Estimates, from a fitted model

For each compound: ML-estimated volume per atom [Å³]; ML-estimated formation enthalpy [eV/atom]
UTe3.84Se0.16Br5 34 -0.76
Th2Pt2Sb 24 -1.28
NpPt2 18.7 -0.88
Na0.8UAg0.2B5O11F 12.0 -2.77
UGaCo2CuP3 14.6 -0.68
Ga7H4F2O2U2 14.1 -1.25
GaPo 32 -0.34
PuSi4Os 16.3 -0.55
RuSi4Th3 21 -0.83
CsEu2U17 26 0.06
UNbCu2O6 13.0 -2.39
Cs2Ge6O15Th 16.1 -2.29
YSr2Np2AsO 26 -1.41
PuTaO (P4/nmm, tetragonal) 16.2 -1.89
Li2O25Te3U4W2 14.3 -2.41
Li3NpO4 10.3 -2.74
K3U3Ge2Cl13 29 -1.98
U0.98H9C8S0.02ClO 11.3 -0.27
Cs4Nd3PaS8 31 -2.02
RbPuCl2S7 26 -1.03
Bi2O8UZn2 14.8 -2.05
PuB2Os3 13.2 -0.36
K4Th2Te3O15 15.2 -2.26